VAgAs in P6̄2m, hexagonal was studied in ML-r2SCAN meta-GGA, where its predicted band gap E_g equals 0.00 eV. Within ML-r²SCAN+rVV10, MgInGa₃TeSe₅ in R3̄m, rhombohedral is found to have a predicted band gap E_g of 0.25 eV. PdMn₄Ru₂Co₄Rh in P4/mmm, tetragonal was studied in ML-r2SCAN meta-GGA, where its predicted band gap E_g equals 0.00 eV. Within ML-r2SCAN meta-GGA, Ti₁₀Pd₂PbB₁₆ in Immm, orthorhombic is found to have a predicted band gap E_g of 0.00 eV. Within ML-r²SCAN+rVV10, Sb₄Te₅Mo₂S₆ in P1̄, triclinic is found to have a predicted band gap E_g of 0.43 eV. Within ML-r²SCAN+rVV10, Ag₂NiV₂S₆ in P1̄, triclinic is found to have a predicted band gap E_g of 0.26 eV. Within ML-r2SCAN meta-GGA, Tb₄MgP₄Te in I4̄, tetragonal (remark: 4f levels left out) is found to have a predicted band gap E_g of 0.10 eV. Within ML-DFT (PBEsol), Pt₂AuGe in P2₁/c, monoclinic is found to have a predicted band gap E_g of 0.00 eV.